Pm-3m NbRh3(100) on Cmcm Sr2Ta2O7(010), fit 2 | ML-r2SCAN+rVV10 | shortest film–substrate distance 2.06 Å